Output of a DFT surrogate:

crystal  symmetry  functional  Young's modulus E [GPa]
K12Fe12Te7SeO48  R-3  ML-r²SCAN+rVV10  119